| compound | space group | system | method | remark | energy of formation for net charge +2 with the electron chemical potential at the VBM [eV] |
|---|---|---|---|---|---|
| ZnMg4S5 | R3m, No. 160 | sulfur-on-zinc antisite defect, at the chemical potential limit most favorable to the defect | ML-r2SCAN with HSE06 band edges | further charges may be stable | 0.55 |
| La2Se3O9 | Pnma, No. 62 | magnesium incorporated on the lanthanum sublattice, at the chemical potential limit most favorable to the defect | ML-r2SCAN with HSE06 band edges | further charges may be stable | 1.19 |
| ZnMgGe2P4 | I-4, No. 82 | cobalt incorporated on the zinc sublattice, at the chemical potential limit most favorable to the defect | ML-r2SCAN with HSE06 band edges | further charges may be stable | 1.67 |
| In2BaSe4 | Fddd, No. 70 | barium vacancy defect, at the chemical potential limit most favorable to the defect | ML-r2SCAN+rVV10 with HSE06 band edges | further charges may be stable | 0.97 |
| AlSc3Se2O12 | P321, No. 150 | interstitial oxygen, at the chemical potential limit most favorable to the defect | ML-r2SCAN with HSE06 band edges | further charges may be stable | 1.11 |
| Ta2O5 | Cm, No. 8 | nitrogen incorporated on the oxygen sublattice, at the chemical potential limit most favorable to the defect | ML-r2SCAN with HSE06 band edges | further charges may be stable | -0.62 |
| Ga2InP3 | Cc, No. 9 | phosphorus vacancy defect, at the chemical potential limit most favorable to the defect | ML-r2SCAN with HSE06 band edges | further charges may be stable | 1.49 |
| InGa3P4 | P-43m | P on In's site, in the growth that favours it most | ML-r2SCAN with HSE06 band edges | further charges may be stable | -0.36 |
| CaZrV2O8 | I-4m2 | Ni on Ca's site, in the growth that favours it most | ML-r2SCAN with HSE06 band edges | further charges may be stable | -0.63 |
| Be2SSe | I-42d, No. 122 | interstitial selenium, at the chemical potential limit most favorable to the defect | ML-r2SCAN with HSE06 band edges | further charges may be stable | 2.88 |
| AuNaBa4O6 | Cmcm, No. 63 | scandium incorporated on the sodium sublattice, at the chemical potential limit most favorable to the defect | ML-r2SCAN with HSE06 band edges | further charges may be stable | -1.11 |
| ZnBa3As2O9 | P6_3/mmc, No. 194 | zinc vacancy defect, at the chemical potential limit most favorable to the defect | ML-r2SCAN with HSE06 band edges | further charges may be stable | 2.29 |
| Ba3BO3P | P6_3/mmc, No. 194 | arsenic incorporated on the phosphorus sublattice, at the chemical potential limit most favorable to the defect | ML-r2SCAN with HSE06 band edges | further charges may be stable | 0.20 |
| Ag2La2S2TeSe | P2, No. 3 | selenium vacancy defect, at the chemical potential limit most favorable to the defect | ML-r2SCAN with HSE06 band edges | further charges may be stable | 1.15 |
| MgLiP | P-43m, No. 215 | iron incorporated on the lithium sublattice, at the chemical potential limit most favorable to the defect | ML-r2SCAN with HSE06 band edges | further charges may be stable | -0.26 |
| CaSr2Se3 | P-3m1, No. 164 | carbon incorporated on the selenium sublattice, at the chemical potential limit most favorable to the defect | ML-r2SCAN+rVV10 with HSE06 band edges | further charges may be stable | 1.56 |
| TaLaO4 | I4_1/a, No. 88 | interstitial tantalum, at the chemical potential limit most favorable to the defect | ML-r2SCAN with HSE06 band edges | further charges may be stable | -3.80 |
| Ag2SbPS4 | Cm, No. 8 | silver vacancy defect, at the chemical potential limit most favorable to the defect | ML-r2SCAN with HSE06 band edges | further charges may be stable | 0.95 |
| In4AsP3 | P-43m, No. 215 | nitrogen incorporated on the phosphorus sublattice, at the chemical potential limit most favorable to the defect | ML-r2SCAN+rVV10 with HSE06 band edges | further charges may be stable | 2.61 |
| AlIn7Sb8 | F-43m, No. 216 | antimony-on-indium antisite defect, at the chemical potential limit most favorable to the defect | ML-r2SCAN with HSE06 band edges | further charges may be stable | 0.59 |
| VBiSrO5 | P1, No. 1 | oxygen vacancy defect, at the chemical potential limit most favorable to the defect | ML-r2SCAN with HSE06 band edges | further charges may be stable | -3.57 |
| Sc2O3 | Ia-3, No. 206 | nitrogen incorporated on the oxygen sublattice, at the chemical potential limit most favorable to the defect | ML-r2SCAN with HSE06 band edges | further charges may be stable | -0.89 |
| Zn7ZrB6O18 | R-3, No. 148 | chromium incorporated on the zirconium sublattice, at the chemical potential limit most favorable to the defect | ML-r2SCAN with HSE06 band edges | further charges may be stable | -0.36 |
| CaS2H2 | P-3m1, No. 164 | interstitial hydrogen, at the chemical potential limit most favorable to the defect | ML-r2SCAN+rVV10 with HSE06 band edges | further charges may be stable | -0.44 |
| AlEuP2 | P-4m2, No. 115 | phosphorus-on-europium antisite defect, at the chemical potential limit most favorable to the defect | ML-r2SCAN with HSE06 band edges | further charges may be stable | 1.95 |
| ScCdCuTl2Te4 | R3m, No. 160 | cadmium vacancy defect, at the chemical potential limit most favorable to the defect | ML-r2SCAN with HSE06 band edges | further charges may be stable | 1.71 |
| NiNdSb | F-43m, No. 216 | interstitial antimony, at the chemical potential limit most favorable to the defect | ML-r2SCAN+rVV10 with HSE06 band edges | further charges may be stable | 3.07 |
| Cd5TeS4 | I-4m2, No. 119 | chromium incorporated on the cadmium sublattice, at the chemical potential limit most favorable to the defect | ML-r2SCAN+rVV10 with HSE06 band edges | further charges may be stable | 0.70 |
| PbPtTeO6 | P21212 | Sn on Pb's site, in the growth that favours it most | ML-r2SCAN+rVV10 with HSE06 band edges | further charges may be stable | 0.01 |
| SnPO3F | P2_1/c, No. 14 | carbon incorporated on the oxygen sublattice, at the chemical potential limit most favorable to the defect | ML-r2SCAN+rVV10 with HSE06 band edges | further charges may be stable | 2.32 |
| Sc2MgSe4 | Fd-3m, No. 227 | cobalt incorporated on the magnesium sublattice, at the chemical potential limit most favorable to the defect | ML-r2SCAN with HSE06 band edges | further charges may be stable | 0.47 |
| YOF | R-3m | Mg on Y's site, in the growth that favours it most | ML-r2SCAN with HSE06 band edges | further charges may be stable | 0.53 |